Estimates, from a fitted model

Columns: ML-estimated refraction index; ML-estimated band-gap energy [eV]; ML-estimated enthalpy of formation from the elements [eV/atom]; ML-estimated thermal conductivity λ [W/(m K)]; ML-estimated bulk modulus [GPa]
FeH₄NF₃: 1.48 4.0 -1.44 1.99 33
Ca₀.₉₃Sr₀.₁Mn₀.₈₄Zn₀.₁₁₅Fe₀.₀₁₅C₂O₆: 1.69 4.4 -2.16 3.30 100
Tl₂NaAlF₆: 1.64 5.4 -2.88 1.09 48
CrF6: 1.60 3.1 -2.03 1.57 11
NaGd(MoO₄)₂: 1.97 3.9 -2.52 2.67 80
Mn6InFeSb6O24: 2.07 2.5 -1.83 4.48 170
Cl₃FeTl: 1.93 3.0 -1.18 0.75 25
Sr₆Gd₄B₁₄O₃₃: 1.71 6.3 -3.17 2.72 110